* La5PtZn4 (P4/mmm): ML-r2SCAN formation energy -0.48 eV/atom
* O$_{7}$Os$_{2}$Sr$_{2}$ (Fd$\bar{3}$m, No. 227): ML-HSE06 formation energy -1.73 eV/atom
* CeCuSe$_{2}$ (P2$_{1}$/c, No. 14): ML-r2SCAN formation energy -1.47 eV/atom
* Ge$_{2}$O$_{6}$Sn (P4$_{2}$/mnm, No. 136): ML-r2SCAN+U formation energy -1.87 eV/atom